According to ML-HSEsol, Ti5Cr4GeO18 [P-1, triclinic] has a static permittivity of 25.4. At the ML-PBEsol+U level, RbZn3F8 [P1, triclinic] shows a static permittivity of 8.6. At the ML-r²SCAN level, MoMgNi2O6 [I4/m, tetragonal] shows a static permittivity of 18.1. According to ML-r²SCAN, ScSrF5 [Immm, orthorhombic] has a static permittivity of 7.6. According to ML-HSE06, V2Te2O9 [Fdd2, orthorhombic] has a static permittivity of 18.4. At the ML-r2SCAN+U and HSE06 level, FeLuGe2O7 [P21/c, monoclinic] shows a static permittivity of 11.5. According to ML-r²SCAN, Bi2MgO4 [P42/mbc] has a static permittivity of 12.2. According to ML-r²SCAN, Th3HfO8 [P-1, triclinic] has a static permittivity of 22.2. At the ML-HSE06 level, Sc3O5 [P-1, triclinic] shows a static permittivity of 17.5. According to ML-r2SCAN and r2SCAN+rVV10, CsCl [Fm-3m, cubic] has a static permittivity of 5.11. According to ML-r²SCAN, La3PrVSbO11 [Cm] has a static permittivity of 16.7. At the ML-r²SCAN level, Zr2MgCaSi4O14 [Cmmm, orthorhombic] shows a static permittivity of 9.9. At the ML-r²SCAN level, Ag2TiTeO6 [R3] shows a static permittivity of 14.5. According to ML-r2SCAN and r2SCAN+rVV10, Sr2OBr2 [Ibam, orthorhombic] has a static permittivity of 8.7. At the ML-r²SCAN level, Al8Sn3Ge3As8N8 [Ccce] shows a static permittivity of 11.6. According to ML-r2SCAN+U, NaIO3 [R3c, rhombohedral] has a static permittivity of 7.9.